Estimates, from a fitted model

pretty sure the ML-estimated band gap energy of ErV2Bi0.97La0.03O8 (space group I4_1/amd) is 2.8 electron volts
La2B5 -> ML-estimated electrical resistivity ρ: 6.2 μΩ cm
Keep in mind that the ML-estimated C13 of MnCS3 is 5.4 GPa.
The ML-estimated formation enthalpy of GeB is 0.15 eV/at. (room temperature).
Inset: Ga1.36As0.64Se0.15; ML-estimated band gap = 0.78 eV.
Thanks — so CaFe4As12 (space group Im-3) has an ML-estimated lattice constant a of 8.96 Å, right?
A: BaAg0.25Li0.75P has an ML-estimated band-gap energy of 1.20 eV.
As for Ba0.24Cd0.76F2, its ML-estimated heat conductivity is 2.30 W/mK.
Slide 4: Ba6H9O4Na at a glance
ML-estimated volume per atom: 18.16 Å³/atom
props['CrPt2']['ML-estimated elastic constant C12'] = '183 GPa'
The ML-estimated c-axis length characteristic of VSi2Ir2 (I4/mmm) is 13.69 Å.
Re: ML-estimated highest Raman-active frequency of TmCr2Ge2
It's 31.8 meV.